According to ML-r²SCAN+rVV10 with HSE06 band edges, sodium chloride (110)/silicon (110), fit 2 has a VBM of NaCl relative to Si of -4.28 eV.
At the ML-r2SCAN level, BaCoO₂Cl [Cmcm] shows an estimated E_g of 1.60 eV.